Estimates, from a fitted model

For each compound: ML-estimated indentation hardness [GPa]; ML-estimated highest phonon frequency [cm^-1]; ML-estimated Hill shear modulus [gigapascals]; ML-estimated heat conductivity [W/(m K)]; ML-estimated θ_D [K]
manganese platinum phosphide (Mn2.06Pt3.94P) = 4.12 330 70 13 267
gallium carbide (Ga2C3) = 8.8 1400 62 14 489
neodymium iridium palladium silicide (Nd2Ir4Pd2Si) = 7.0 340 63 10 229
YNi12 = 3.81 310 75 45 424
zirconium niobium carbide (ZrNbC) = 10.7 590 69 28 372
neodymium niobium oxide (NdNb3O9) = 7.9 910 71 1.6 469
K2Rb4Te4Mn3S2 = 0.90 280 9 0.8 154
AgHgAsO3 = 1.95 730 17 0.8 187
GePRu = 11.5 440 100 9 459
intermetallic Al2Ga = 2.30 300 27 140 341
intermetallic Ru3Sn5 = 4.79 250 65 3.8 314
Ge0.6Si0.4C = 25.8 880 170 150 827
Zn3Si1.85Ge0.15S2 = 3.51 450 37 2.3 356
Ir7Si3 = 12.2 420 110 9 309
BaAg2SnSSe3 = 1.42 320 14 0.44 165
Ba(GeRh)2 = 4.26 270 43 24 261
tantalum silicide (Ta0.94Si0.06) = 6.1 300 79 16 271
Gd5Mg5Al12Fe7Si12 = 6.6 440 69 4.9 451
calcium chromium silicide (CaCr2Si2) = 6.2 390 57 7.0 441
intermetallic LiV3 = 2.68 390 40 19 389
intermetallic Nb0.41Mn2.59 = 7.2 320 79 10 425
SiMo5S2 = 8.8 490 80 10 354
yttrium tantalum selenide (YTa2Se) = 5.3 230 53 10 248
LaPRu = 5.7 360 42 10 276